Compound, Space group, System, Theory, Result
KAcTe2, R-3m, at 300 K, ML-r²SCAN+rVV10, phonon thermal conductivity of the isotopically pure crystal 2.6 W/(m·K)
PtHf5, "Cm, monoclinic", -, ML-r2SCAN, predicted energy gap 0.0 eV